Output of a DFT surrogate for known or invented materials (not first-principles results):

ML-DFT-HSE06 run on Cu₂TiF₈ in No. 12 finished: electronic permittivity = 2.6
ML-DFT-r2SCAN run on Li₁₀N₃At in No. 52 finished: electronic permittivity by r2SCAN = 4.7
ML-DFT-HSE06 run on GaCa₃N₃ in No. 14 finished: electronic permittivity = 5.3
ML-DFT-HSE06 run on Ba2ThHfO6 in I4/m finished: electronic permittivity = 4.0
ML-DFT-r2SCAN run on ZrTh₂Sr₃P₆ in No. 12 finished: electronic permittivity by r2SCAN = 13
ML-DFT-HSE06 run on VCl₂ in No. 164 finished: electronic permittivity = 3.3
ML-DFT-r2SCAN run on ReRb₅O₆ in No. 11 finished: electronic permittivity = 3.3
ML-DFT-r2SCAN run on Ag3In2AlO6 in C2/m finished: electronic permittivity = 5.2
ML-DFT-HSE06 run on SnTi7O16 in Immm finished: electronic permittivity = 5.7
ML-HSE06, on the structure from r²SCANh run on Ho3AuO6 in R-3 finished: electronic permittivity in HSE06 = 4.2
ML-DFT-HSE06 run on Na5V2N5 in C2/m finished: electronic permittivity = 4.9
ML-DFT-r2SCAN run on Na₃BO₃ in No. 194 finished: electronic permittivity = 2.3